Surrogate-model predictions

According to ML-predicted HSE06, the nearest-neighbour pair of Al on the Zr sublattice and a single S atom replacing O in monoclinic ZrO2 has a binding energy (positive if they attract) (Al_Zr(-1) + S_O(+4) → Al_Zr–S_O(+3)) of 3.21 eV.

At the estimated HSE06 level, interstitial Cr next to interstitial Cu in diamond cubic Si (Fd-3m) (remark: shallow levels aren't counted) shows an energy of the +1/0 transition above the valence band top of 1.07 eV.

According to ML-predicted HSE06, a complex of substitutional Mg on the Ga site and substitutional Mg on the Ga site at nearest-neighbour separation in zinc-blende GaSb (F-43m) has a neutral binding energy of -0.24 eV.

At the estimated HSE06 level, a nearest-neighbor pair of substitutional W on the Al sublattice and a Ga_Al substitution in alpha-Al2O3 (R-3c) shows a neutral-state association energy of -0.01 eV.

At the ML-predicted HSE06 level, the Cl_C-N_C complex in C (Fd-3m) shows an energy released by the reaction Cl_C(0) + N_C(-1) → Cl_C–N_C(-1) of 4.03 eV.

At the ML-HSE06 level, a K_i interstitial beside interstitial Co in zinc-blende SiGe (F-43m) (an ordered alloy) (remark: shallow levels aren't counted) shows a +2/+1 thermodynamic level (from VBM) of 0.74 eV.

According to ML-estimated r2SCAN, Ti in interstitial configuration in charge state +1 in CdTe (zinc-blende) has a migration barrier of 1 eV.

According to ML-estimated HSE06, C on N's site next to interstitial Ni in wurtzite GaN (remark: shallow levels aren't counted) has a position of the 0/-1 level above the VBM of 2.54 eV.

At the ML-predicted HSE06 level, the nearest-neighbour configuration of substitutional Y on the Hf site and Ca occupying one Zr site in HfZrO4 (Pc) (an ordered alloy) shows a reaction energy gain for Ca_Zr(0) + Y_Hf(-1) → Ca_Zr–Y_Hf(-1) of 0.28 eV.

At the estimated HSE06 level, a complex of Mg on the Si sublattice and the Ni_i defect at nearest-neighbour separation in 4H-SiC shows a binding energy (positive if they attract) (between neutral defects) of 2.37 eV.

At the ML-estimated HSE06 level, Y on Ti's site next to interstitial Cu in rutile TiO2 (P42/mnm) (remark: shallow levels aren't counted) shows an energy of the +1/0 transition below the conduction band bottom of 1.62 eV.

At the ML-predicted HSE06 level, H_int carrying total charge +1 in SiO2 (P3221) (α-quartz) shows a long-range migration barrier of 0.42 eV.

According to surrogate HSE06, the interstitial Sb atom carrying total charge -1 in Si3N4 (P63/m) (β-phase) has a hopping barrier for long-range diffusion of 0.3 eV.

At the estimated HSE06 level, the first-neighbour pair formed by substitutional Br on the O site and a single N atom replacing O in monoclinic HfO2 shows a binding energy of the complex formed via Br_O(+1) + N_O(+2) → Br_O–N_O(+3) of 0.32 eV.

At the ML-predicted HSE06 level, the As_O-Si_Be pair in wurtzite BeO shows a binding energy, neutral complex from neutral partners of 4.27 eV.

At the ML-predicted HSE06 level, an extra Ni atom between lattice sites adjacent to the Mo_La substitutional defect in hexagonal La2O3 (P-3m1) shows a binding energy (positive if they attract) (Mo_La(+3) + Ni_i(+1) → Mo_La–Ni_i(+4)) of 0.19 eV.